| Formula | Symmetry | Method | Shear modulus [GPa] |
|---|---|---|---|
| CaEu₄Si₁₂IrPt₄ | C2 | ML-r2SCAN | 55 |